Surrogate-model predictions

compound & functional & remark & work of separation [J/m²] \\
\hline
Cmcm TiSi2(010) on I41/a CaWO4(112) & ML-r²SCAN+rVV10 & this method failed a lab check: work of separation & 1.47 \\
Au (111) on LaRh$_2$ (100) & ML-r²SCAN+rVV10 & - & 2.83 \\
YAg (110) on BaMgF$_4$ (010) & ML-r²SCAN+rVV10 & this method failed a lab check: work of separation & 0.75 \\
I4/mcm CuAl2(110) on F-43m TiNiSn(110) & ML-r²SCAN+rVV10 & this method failed a lab check: work of separation & 2.77 \\
Pd(111) on W2B(101) (CuAl2 structure) & ML-r²SCAN+rVV10 & this method has passed no lab check, and failed one on pairs that react & 4.8 \\
Ta$_2$C (0001) on Bi$_2$S$_3$ (100) & ML-r²SCAN+rVV10 & this method failed a lab check: work of separation & 2.73 \\
Ru$_2$B$_3$ (10$\bar{1}$0) on AuI (001) & ML-r²SCAN+rVV10 & this method failed a lab check: work of separation & 0.78 \\
P63/mmc Hf(0001) on F-43m ZnSe(110) & ML-r²SCAN+rVV10 & this method failed a lab check: work of separation & 2.35 \\
CoGe (001) on fcc Co (111) & ML-r²SCAN+rVV10 & - & 3.22 \\
Bi$_2$GeO$_5$ (110) on TlInSe$_2$ (110) & ML-r²SCAN+rVV10 & - & 0.72 \\
NbIr (100) on perovskite CaSnO$_3$ (001) & ML-r²SCAN+rVV10 & this method failed a lab check: work of separation & 3.67 \\
Re (0001) on WSe$_2$ (0001) & ML-r²SCAN+rVV10 & this method failed a lab check: work of separation & 1.07 \\